At the ML-DFT-r2SCAN level, the Si_Mn–Mn_Si double antisite in MgScMn$_{3}$V$_{3}$SiGe (Fm$\bar{3}$m) (charge: 0) shows an E$_{f}$ (close antisite pair) of 0.71 eV.
At the ML-r²SCAN+rVV10 with HSE06 band edges level, Ag(111) on Si2N2O(110) (sinoite structure) shows an electron Schottky barrier of 4.32 eV.
According to ML-DFT-r2SCAN, amorphous As27Ge24Te49 (remark: a learned potential made the glass) has a static dielectric constant of 22.0.
According to ML-DFT-r2SCAN, the Mg$_{2}$Au/SiGe (110) metal-semiconductor junction has a γ$_{int}$ of 0.80 J m-2.
At the ML-HSE06 + spin-orbit coupling level, a Mg$_{0.375}$Hg$_{0.625}$Se/InP$_{0.5625}$As$_{0.4375}$ heterostructure on InP(001) (remark: this method failed a lab check) shows a band offset VBM(first layer) − VBM(second layer) of -0.35 eV.
According to ML-r²SCAN+U+rVV10, the (110) face of Fe$_{2}$Mn$_{3}$O$_{8}$ (Pmn2$_{1}$) has an E$_{surf}$ of 1.26 J m-2.
According to ML-r²SCAN+rVV10 with HSE06 band edges, R3c LiTaO$_{3}$ (11$\bar{2}$0) contacted by Pm$\bar{3}$n W (111) (remark: this method failed a lab check) has an electron Schottky barrier of 1.08 eV.
According to ML-DFT-HSE06, the (11$\bar{1}$) face of CsNaHfTe$_{3}$ (C2/c) (from the bulk band edges) has a valence band maximum below the vacuum level of 4.53 eV.
At the ML-r²SCAN+rVV10 level, P6$_{3}$/mmc BN (0001)/Pnma MoO$_{3}$ (100) (remark: this method failed a lab check) shows an ideal work of separation (W$_{sep}$) of 0.23 J m-2.
At the ML-DFT-r2SCAN level, the Ta_Zr–Zr_Ta double antisite in ZrTa$_{3}$O$_{6}$ (R$\bar{3}$) (charge: 0) shows an E$_{f}$ (close antisite pair) of 1.65 eV.
At the ML-r²SCAN on a learned potential's paths level, silver vacancy diffusion in Ag$_{6}$In$_{5}$ (C2/c) (path: the easiest) shows a migration energy ΔE$_{m}$ of 0.58 eV.
At the ML-DFT-r2SCAN level, KBiTe$_{2}$ (P6$_{3}$/mmc) shows a high-frequency dielectric constant ε$_{∞}$ of 10.1.
According to ML-DFT-r2SCAN, LaYSc2U4Pt3 (Pccm) has a shear elastic modulus of 34.3 GPa.
According to ML-r²SCAN+rVV10, Bi$_{3}$GaSe$_{6}$ (P$\bar{1}$) has a hole mass of 1.02 m_0.
At the ML-DFT-r2SCAN level, RaSb$_{7}$O$_{9}$ (P4/mmm) shows an average linear thermal expansivity at room temperature of 12.7 10⁻⁶/K.
At the ML-r²SCAN+rVV10 with HSE06 band edges level, P4/nmm HfSiS(001) on I41/amd TiO2(112) (remark: this method failed a lab check) shows an electron Schottky barrier of 0.23 eV.